* Ag (111)/4H-type SiC (11$\bar{2}$0) interface: ML-r2SCAN+rVV10 (remark: this method failed a lab check) work of separation W$_{sep}$ 1.86 J/m2
* glassy Hf$_{0.63}$Li$_{0.23}$Nb$_{0.14}$O$_x$: ML-r2SCAN+rVV10 (remark: a learned potential made the glass) dens. 7.76 g/cm³
* orthorhombic Zn$_2$SnO$_4$ (001) [spinel (100)] contacted by α-Ga (111): ML-r2SCAN+rVV10 with HSE06 band edges (remark: this method failed a lab check) n-SBH 0.05 eV
* CsBa3NdMg4Te3S6 (space group P21/c), at 300 K: ML-r2SCAN+rVV10 κ$_L$ (isotopically pure) 1.04 W/(m K)
* hexagonal SnSb$_2$Te$_6$Pd$_6$(0001) surface (space group P6$_3$/mmc, hexagonal): an ML model of the study of adsorption in HSE06+D4 (starting from r2SCAN's structures) E$_{ads}$ of OH (HSE06+D4) 0.34 eV
* In$_{0.125}$Ga$_{0.875}$As$_{0.1875}$P$_{0.8125}$/AlAs$_{1-x}$P$_x$ (x = 0.375) heterojunction on Ge(110): ML-HSE06 + SOC (remark: this method failed a lab check) CBO (AlAs$_{0.625}$P$_{0.375}$ relative to In$_{0.125}$Ga$_{0.875}$As$_{0.1875}$P$_{0.8125}$) -0.19 eV
* glassy indium gallium zinc oxide (In$_{0.56}$Ga$_{0.32}$Zn$_{0.12}$O$_{1.44}$): ML-r2SCAN+rVV10 (remark: a learned potential made the glass) energy of formation ΔE$_f$ -1.83 eV atom⁻¹
* film of α-B$_6$O (0001) on monoclinic CuAl (11$\bar{2}$): ML-r2SCAN+rVV10 (remark: this method failed a lab check) work of separation W$_{sep}$ 3.36 J/m2
* Zr15VO32 (space group P1), at 300 K: ML-r2SCAN κ$_L$ (isotopically pure) 5.7 W/(m K)
* Rh (111)/tetragonal zirconia-type ZrO$_2$ (101) interface: ML-r2SCAN+rVV10 with HSE06 band edges n-SBH 2.28 eV
* orthorhombic GeAsSe (001) with a cubic InAs (100) overlayer: ML-r2SCAN+rVV10 with HSE06 band edges VBO (InAs relative to GeAsSe) 1.55 eV
* glassy Ga$_{0.71}$Zn$_{0.23}$Mg$_{0.06}$O$_x$: ML-r2SCAN+rVV10 (remark: a learned potential made the glass) energy of formation ΔE$_f$ -1.96 eV atom⁻¹
* hexagonal Zr$_5$CN$_4$(0001) surface (space group P6$_3$/mmc, hexagonal): ML-r2SCAN surface energy 2.59 J/m2
* NbSe$_2$/1L-MoSi$_2$N$_4$ junction: ML-r2SCAN+rVV10 unrelaxed interfacial cleavage energy 0.30 J/m2
* amorphous SiO$_2$/HfO$_2$ with a mixed-oxide dipole layer (75% Ti, 25% La): ML-r2SCAN (remark: a learned potential made the glass; this method failed a lab check; the HfO2 is largely crystalline) V$_t$ shift -0.219 V
* film of hexagonal Zr (10$\bar{1}$1) on cubic GaP (110): ML-r2SCAN+rVV10 (remark: this method failed a lab check) work of separation W$_{sep}$ 2.95 J/m2
* H20AuC13Br4N11 (space group P-1), (001) surface: ML-r2SCAN surface energy 0.08 J/m2
* KTa$_x$Sb$_{1-x}$O$_3$ (x = 0.5)/Ba$_x$Pb$_{1-x}$SnO$_3$ (x = 0.5) heterojunction on LaGa$_{0.25}$Sc$_{0.75}$O$_3$(001): an ML model of a dielectric-dependent hybrid + SOC (remark: this method failed a lab check) CBO (Ba$_{0.5}$Pb$_{0.5}$SnO$_3$ relative to KTa$_{0.5}$Sb$_{0.5}$O$_3$) -1.20 eV
* InRu on amorphous Al$_2$O$_3$: ML-r2SCAN (remark: a learned potential made the glass; this method failed a lab check) EWF 3.99 eV
* I41md NbAs(001) on P4/nmm Bi2OS2(001): ML-r2SCAN+rVV10 with HSE06 band edges (remark: this method failed a lab check) n-SBH -0.29 eV
* orthorhombic Ga$_5$As$_3$S$_3$ (space group Pmm2, orthorhombic), point defect F$_{\mathrm{S}}$: an ML model of the study of a defect (r2SCAN, against HSE06's band edges, with one trapped carrier's self-interaction removed) (remark: further charges may be stable) defect formation energy at mid-gap under the most favorable growth conditions 0.78 eV
* amorphous SiO2/HfO2 with an oxide layer of 75% V and 25% In: ML-r2SCAN (remark: a learned potential made the glass; this method failed a lab check; the HfO2 is largely crystalline) V$_t$ shift -0.179 V
* W (110)/SnO$_2$ (101) interface: ML-r2SCAN+rVV10 (remark: this method failed a lab check) work of separation W$_{sep}$ 3.67 J/m2
* Ag4SbTe2 (space group C2): ML-r2SCAN+rVV10 predicted band gap 0.00 eV